Estimates for ideal, clean interfaces

{"formula": "cubic niobium monoxide (110) grown on cubic iron(II,III) oxide (110)", "xc": "ML-predicted r2SCAN+rVV10", "ideal work of separation [J m-2]": 4.17}
{"formula": "cubic ruthenium aluminide (110) grown on trigonal Sb₂Te(0001)", "xc": "ML-predicted r2SCAN+rVV10", "ideal work of separation [J m-2]": 1.78}